Machine-learning estimates, not calculations

Calculations on the (Sb_Si + Zn_C) complex in 4H-carborundum with estimated HSE (remark: shallow levels aren't counted) yield a transition level ε(1+/0) measured from the VBM of 0.78 eV.

Calculations on the (Br_O + Li_i) complex in m-hafnium(IV) oxide with ML-HSE (remark: shallow levels aren't counted) yield a transition level ε(4+/2+) measured down from the CBM of 5.07 eV.

With estimated HSE, we obtain for the (Fe_Al + Fe_i) complex in wurtzite aluminium nitride an E_bind (positive = bound) for neutral defects of 1.48 eV.